Surrogate-model predictions

Within ML-predicted r2SCAN+rVV10, Sr(111)/RuO2(110) (rutile type) (remark: this method has passed no lab check, and failed one on pairs that react) is found to have an ideal work of separation of 3.36 J/m^2.
rhombohedral InF3(01-12) covered by monoclinic Lu2WO6(100) was studied in ML-predicted r2SCAN+rVV10, where its ideal work of separation equals 1.8 J/m^2.
rhombohedral SrZrN2(10-14) covered by cubic NbO(110) was studied in ML-predicted r2SCAN+rVV10 (remark: this method failed a lab check: work of separation), where its ideal work of separation equals 1.48 J/m^2.
tetragonal MgGeAs2(100) covered by orthorhombic Y3Ge5(011) was studied in ML-predicted r2SCAN+rVV10 (remark: this method failed a lab check: work of separation), where its ideal work of separation equals 1.52 J/m^2.
Pm-3m HoTl(100) on Cmce BaSiN2(010) was studied in ML-predicted r2SCAN+rVV10 (remark: this method failed a lab check: work of separation), where its ideal work of separation equals 1.11 J/m^2.
orthorhombic SrHfO3(101) covered by cubic Cu3NbSe4(100) was studied in ML-predicted r2SCAN+rVV10, where its ideal work of separation equals 1.04 J/m^2.
Within ML-predicted r2SCAN+rVV10, orthorhombic SnS(100) covered by tetragonal AgAlTe2(110) is found to have an ideal work of separation of 0.24 J/m^2.
Within ML-predicted r2SCAN+rVV10, cubic ZrB12(100) covered by cubic Sr3SnO(110) is found to have an ideal work of separation of 1.53 J/m^2.
Within ML-predicted r2SCAN+rVV10, monoclinic Pt3Si(10-1) covered by hexagonal Mg(0001) is found to have an ideal work of separation of 3.03 J/m^2.
cubic TbMg(100) covered by hexagonal ScB2(10-11) was studied in ML-predicted r2SCAN+rVV10, where its ideal work of separation equals 2.6 J/m^2.
tetragonal FeGa3(001) covered by orthorhombic ZnCl2(010) was studied in ML-predicted r2SCAN+rVV10, where its ideal work of separation equals 1.11 J/m^2.
Within ML-predicted r2SCAN+rVV10, hexagonal Mg(0001) covered by orthorhombic Cr3C2(100) is found to have an ideal work of separation of 2.55 J/m^2.
Within ML-predicted r2SCAN+rVV10, tetragonal YPO4(110) covered by tetragonal ScPO4(110) is found to have an ideal work of separation of 1.17 J/m^2.
P6/mmm HfB2(11-20) on P-3m1 SrMg2As2(10-11) was studied in ML-predicted r2SCAN+rVV10 (remark: this method failed a lab check: work of separation), where its ideal work of separation equals 1.51 J/m^2.
hexagonal Cd(10-10) covered by orthorhombic FeB(210) was studied in ML-predicted r2SCAN+rVV10, where its ideal work of separation equals 1.7 J/m^2.
Within ML-predicted r2SCAN+rVV10, tetragonal Pt2Si(112) covered by hexagonal LiPd(10-10) is found to have an ideal work of separation of 3.58 J/m^2.